the LaxBi1−xInO3 (x = 0.5)/PbSnO3 heterojunction on K0.5Na0.5NbO3(001) was studied in an ML model of a dielectric-dependent hybrid+SOC (remark: this method failed a lab check), where its valence band offset Ev(La0.5Bi0.5InO3) − Ev(PbSnO3) equals 0.29 eV. Within an ML model of a dielectric-dependent hybrid+SOC, the SrZrxHf1−xO3 (x = 0.5)/Ba0.5Ca0.5Sn0.75Ti0.25O3 heterojunction on LaScO3(001) (remark: this method failed a lab check) is found to have a valence band offset Ev(SrZr0.5Hf0.5O3) − Ev(Ba0.5Ca0.5Sn0.75Ti0.25O3) of -0.05 eV. the BaxSr1−xZrO3 (x = 0.5)/KTaxNb1−xO3 (x = 0.5) heterojunction on BiInO3(001) was studied in an ML model of a dielectric-dependent hybrid+SOC (remark: this method failed a lab check), where its valence band offset Ev(Ba0.5Sr0.5ZrO3) − Ev(KTa0.5Nb0.5O3) equals -0.54 eV. the LaScO3/PbTiO3 heterojunction on GdScO3(001) was studied in an ML model of a dielectric-dependent hybrid+SOC (remark: this method failed a lab check), where its valence band offset Ev(LaScO3) − Ev(PbTiO3) equals -1.08 eV. the BaxPb1−xSnO3 (x = 0.5)/BaxPb1−xZrO3 (x = 0.5) heterojunction on SrHfO3(001) was studied in an ML model of a dielectric-dependent hybrid+SOC (remark: this method failed a lab check), where its valence band offset Ev(Ba0.5Pb0.5SnO3) − Ev(Ba0.5Pb0.5ZrO3) equals -0.65 eV. the PbZrxTi1−xO3 (x = 0.25)/BaHfxGe1−xO3 (x = 0.25) heterojunction on PbHf0.75Sn0.25O3(001) was studied in an ML model of a dielectric-dependent hybrid+SOC (remark: this method failed a lab check), where its valence band offset Ev(PbZr0.25Ti0.75O3) − Ev(BaHf0.25Ge0.75O3) equals 0.91 eV. Within an ML model of a dielectric-dependent hybrid+SOC, the SrHfO3/KTaxNb1−xO3 (x = 0.25) heterojunction on PbHf0.75Ti0.25O3(001) (remark: this method failed a lab check) is found to have a valence band offset Ev(SrHfO3) − Ev(KTa0.25Nb0.75O3) of -0.57 eV. the PbTiO3/CaxPb1−xHfO3 (x = 0.5) heterojunction on NdGaO3(001) was studied in an ML model of a dielectric-dependent hybrid+SOC (remark: this method failed a lab check), where its valence band offset Ev(PbTiO3) − Ev(Ca0.5Pb0.5HfO3) equals -0.04 eV. Within an ML model of a dielectric-dependent hybrid+SOC, the β-Ga2O3/β-Al0.75In0.5Ga0.75O3 heterojunction on β-Al0.5In0.25Ga1.25O3(010) (remark: this method failed a lab check) is found to have a valence band offset Ev(β-Ga2O3) − Ev(β-Al0.75In0.5Ga0.75O3) of -0.04 eV. the KNbO3/BaSnxTi1−xO3 (x = 0.25) heterojunction on NdScO3(001) was studied in an ML model of a dielectric-dependent hybrid+SOC (remark: this method failed a lab check), where its valence band offset Ev(KNbO3) − Ev(BaSn0.25Ti0.75O3) equals 0.19 eV. the KTaxSb1−xO3 (x = 0.5)/KTaO3 heterojunction on CaZr0.75Ti0.25O3(001) was studied in an ML model of a dielectric-dependent hybrid+SOC (remark: this method failed a lab check), where its valence band offset Ev(KTa0.5Sb0.5O3) − Ev(KTaO3) equals -0.36 eV. Within an ML model of a dielectric-dependent hybrid+SOC, the β-Ga2O3/β-(AlxGa1−x)2O3 (x = 0.625) heterojunction on β-AlGaO3(−201) (remark: this method failed a lab check) is found to have a valence band offset Ev(β-Ga2O3) − Ev(β-Al1.25Ga0.75O3) of 0.33 eV. Within an ML model of a dielectric-dependent hybrid+SOC, β-In0.5Ga1.5O3/β-Ga2O3 on β-Ga2O3(010) (remark: this method failed a lab check) is found to have a valence band offset Ev(β-In0.5Ga1.5O3) − Ev(β-Ga2O3) of 0.05 eV. the BaTiO3/PbHfO3 heterojunction on PbZrO3(001) was studied in an ML model of a dielectric-dependent hybrid+SOC (remark: this method failed a lab check), where its valence band offset Ev(BaTiO3) − Ev(PbHfO3) equals -0.36 eV. the KNbO3/KNbO3 heterojunction on K0.5Ag0.5Ta0.75Sb0.25O3(001) was studied in an ML model of a dielectric-dependent hybrid+SOC (remark: this method failed a lab check), where its valence band offset Ev(first layer) − Ev(second layer) equals 0.01 eV. Within an ML model of a dielectric-dependent hybrid+SOC, β-Ga2O3/β-AlGaO3 on β-Al0.75In0.5Ga0.75O3(010) (remark: this method failed a lab check) is found to have a valence band offset Ev(β-Ga2O3) − Ev(β-AlGaO3) of 0.02 eV. the β-Al0.25In0.5Ga1.25O3/β-(InxGa1−x)2O3 (x = 0.25) heterojunction on β-AlGaO3(−201) was studied in an ML model of a dielectric-dependent hybrid+SOC (remark: this method failed a lab check), where its valence band offset Ev(β-Al0.25In0.5Ga1.25O3) − Ev(β-In0.5Ga1.5O3) equals 0.05 eV. Within an ML model of a dielectric-dependent hybrid+SOC, the KxNa1−xTaO3 (x = 0.5)/KTaO3 heterojunction on KTa0.5Sb0.5O3(001) (remark: this method failed a lab check) is found to have a valence band offset Ev(K0.5Na0.5TaO3) − Ev(KTaO3) of 0.04 eV. Within an ML model of a dielectric-dependent hybrid+SOC, La0.5Bi0.5Al0.5Lu0.5O3/Ba0.5Pb0.5HfO3 on NaNbO3(001) (remark: this method failed a lab check) is found to have a valence band offset Ev(La0.5Bi0.5Al0.5Lu0.5O3) − Ev(Ba0.5Pb0.5HfO3) of 0.19 eV. the β-AlGaO3/β-(AlxGa1−x)2O3 (x = 0.375) heterojunction on β-In0.5Ga1.5O3(010) was studied in an ML model of a dielectric-dependent hybrid+SOC (remark: this method failed a lab check), where its valence band offset Ev(β-AlGaO3) − Ev(β-Al0.75Ga1.25O3) equals -0.02 eV. the LaGaO3/CaZrxSn1−xO3 (x = 0.25) heterojunction on SrZr0.25Hf0.75O3(001) was studied in an ML model of a dielectric-dependent hybrid+SOC (remark: this method failed a lab check), where its valence band offset Ev(LaGaO3) − Ev(CaZr0.25Sn0.75O3) equals 0.65 eV. the SrSnO3/KTaxNb1−xO3 (x = 0.25) heterojunction on BaSnO3(001) was studied in an ML model of a dielectric-dependent hybrid+SOC (remark: this method failed a lab check), where its valence band offset Ev(SrSnO3) − Ev(KTa0.25Nb0.75O3) equals -0.69 eV. the Sr0.5Pb0.5Zr0.25Hf0.75O3/SrSnO3 heterojunction on LaScO3(001) was studied in an ML model of a dielectric-dependent hybrid+SOC (remark: this method failed a lab check), where its valence band offset Ev(Sr0.5Pb0.5Zr0.25Hf0.75O3) − Ev(SrSnO3) equals 1.42 eV. Within an ML model of a dielectric-dependent hybrid+SOC, the CaZrO3/LaxBi1−xScO3 (x = 0.5) heterojunction on YScO3(001) (remark: this method failed a lab check) is found to have a valence band offset Ev(CaZrO3) − Ev(La0.5Bi0.5ScO3) of -1.30 eV. the PbHfO3/LaxY1−xScO3 (x = 0.5) heterojunction on LaSc0.25In0.75O3(001) was studied in an ML model of a dielectric-dependent hybrid+SOC (remark: this method failed a lab check), where its valence band offset Ev(PbHfO3) − Ev(La0.5Y0.5ScO3) equals 0.72 eV. CaZr0.75Hf0.25O3/CaZr0.75Ti0.25O3 on La0.5Y0.5ScO3(001) was studied in an ML model of a dielectric-dependent hybrid+SOC (remark: this method failed a lab check), where its valence band offset Ev(CaZr0.75Hf0.25O3) − Ev(CaZr0.75Ti0.25O3) equals -0.14 eV. the BaHfxTi1−xO3 (x = 0.75)/KTaxNb1−xO3 (x = 0.5) heterojunction on Sr0.5Pb0.5Zr0.5Sn0.5O3(001) was studied in an ML model of a dielectric-dependent hybrid+SOC (remark: this method failed a lab check), where its valence band offset Ev(BaHf0.75Ti0.25O3) − Ev(KTa0.5Nb0.5O3) equals -0.33 eV. the PbHfxTi1−xO3 (x = 0.75)/Ba0.5Pb0.5Sn0.5Ti0.5O3 heterojunction on Ba0.5Pb0.5Sn0.5Ti0.5O3(001) was studied in an ML model of a dielectric-dependent hybrid+SOC (remark: this method failed a lab check), where its valence band offset Ev(PbHf0.75Ti0.25O3) − Ev(Ba0.5Pb0.5Sn0.5Ti0.5O3) equals 0.57 eV. Within an ML model of a dielectric-dependent hybrid+SOC, Ba0.5Pb0.5Hf0.25Sn0.75O3/PbTiO3 on Ba0.5Pb0.5Hf0.25Sn0.75O3(001) (remark: this method failed a lab check) is found to have a valence band offset Ev(Ba0.5Pb0.5Hf0.25Sn0.75O3) − Ev(PbTiO3) of -0.95 eV. the PbHfxSn1−xO3 (x = 0.25)/AgTaO3 heterojunction on PbZr0.5Ge0.5O3(001) was studied in an ML model of a dielectric-dependent hybrid+SOC (remark: this method failed a lab check), where its valence band offset Ev(PbHf0.25Sn0.75O3) − Ev(AgTaO3) equals 0.02 eV. Within an ML model of a dielectric-dependent hybrid+SOC, the Ba0.5Ca0.5Hf0.25Sn0.75O3/BaxSr1−xTiO3 (x = 0.5) heterojunction on LaGaO3(001) (remark: this method failed a lab check) is found to have a valence band offset Ev(Ba0.5Ca0.5Hf0.25Sn0.75O3) − Ev(Ba0.5Sr0.5TiO3) of -1.00 eV. the BaxSr1−xHfO3 (x = 0.5)/NaSbO3 heterojunction on Ba0.5Ca0.5Hf0.75Ge0.25O3(001) was studied in an ML model of a dielectric-dependent hybrid+SOC (remark: this method failed a lab check), where its valence band offset Ev(Ba0.5Sr0.5HfO3) − Ev(NaSbO3) equals 0.16 eV.